Properties predicted by machine learning for real and hypothetical materials (not calculations)

Crystal  Functional  Remark  Vt shift [V]
amorphous SiO2/HfO2 with a mixed-oxide dipole layer (75% Ga, 25% Ge)  ML-r2SCAN  a learned potential made the glass; this method failed a lab check; the HfO2 is largely crystalline  0.111